Estimated by a model fitted to DFT

crystal	theory	work of separation W_sep [J/m2]
P4/mbm Ta3B2(111) on P4/mmm TaRu(110)	ML-estimated r2SCAN+rVV10	5.11
MnPd(101) [P4/mmm] with a HgIn(10-14) [R-3m] overlayer	ML-estimated r2SCAN+rVV10	2.23
Sc2C(0001) [P-3m1] with a NbAs(001) [I41md] overlayer	ML-estimated r2SCAN+rVV10	3.1
LaH2(110) [Fm-3m] with a NbN(10-10) [P-6m2] overlayer	ML-estimated r2SCAN+rVV10	1.93
I4/mcm CuAl2(110) on Cmcm ScSi(010)	ML-estimated r2SCAN+rVV10	2.54
NbTe4(110) [P4/mcc] with a NdTe(100) [Fm-3m] overlayer	ML-estimated r2SCAN+rVV10	0.88
LaYO3(001) [Pnma] with a Zn2SnO4(010) [Imma] [spinel (110)] overlayer	ML-estimated r2SCAN+rVV10	2.33
Ca3BN3(110) [P4/mmm] with a SrCaSn(001) [Pnma] overlayer	ML-estimated r2SCAN+rVV10	1.2